Output of a DFT surrogate for real and hypothetical materials (not calculations).

ML-PBEsol + SOC run on tetragonal Au₃GeTe₄ (I4̄2m, No. 121) finished: resistivity at 300 K = 73 μΩ cm
ML-r2SCAN run on amorphous SiO₂/HfO₂ interface modified by an oxide layer of 75 at.% Po and 25 at.% Th on a cation basis (remark: a learned potential made the glass; this method failed a lab check; the HfO2 is largely crystalline) finished: threshold shift = -0.820 V
ML-HSE06 run on orthorhombic BaTa₃S₇ (barium tantalum sulfide) (Pnn2, No. 34) finished: predicted band gap = 0.00 eV
ML-r2SCAN run on orthorhombic AgZnGaPo₃ (C222₁, No. 20), (130) face finished: surface energy = 0.24 J/m2
ML-r2SCAN run on ScIn₃/BeTe (110) finished: interface energy = 0.15 J/m²
ML-r2SCAN run on Tl8Ni36Bi2As15 (I4mm) finished: formation energy = -0.18 eV/atom
ML-r2SCAN run on crystalline WPt/HfO₂ (remark: a learned potential made the glass) finished: unrelaxed work of separation = 2.85 J/m²
ML-r2SCAN and r2SCAN+rVV10 run on tetragonal C₁₄H₁₈Cl₂HgN₂ (P4̄b2, No. 117) finished: electronic permittivity = 2.91
ML-r2SCAN with HSE06 band edges run on ScIr/4H-SiC (0001̄) (remark: this method failed a lab check) finished: electron barrier = 1.75 eV
ML-r2SCAN run on orthorhombic Ag-Au-Al compound Ag₄Au₈Al (Pmm2, No. 25) finished: formation energy = -0.09 eV/atom
ML-r2SCAN run on tetragonal Hf₈MgZr₇Ti₂N₃ (I4mm, No. 107), (110) face finished: work function = 3.66 eV
ML-r2SCAN run on AgBe2AlS4 (I-4) finished: electronic permittivity by r2SCAN = 5.34